# A fitted model's guesses for real and hypothetical materials (not calculations)

Pd5Ni6Ge6 (#139) | ML-r2SCAN meta-GGA | ΔEf -0.33 eV/atom
SnLiNa2Br6 (#14) | ML-r²SCAN+U | ΔEf -1.34 eV/atom
RbBF4 (#230) | ML-r2SCAN meta-GGA | ΔEf -3.23 eV/atom
Cd2Sn3S (#194) | ML-DFT (PBEsol) | ΔEf -0.09 eV/atom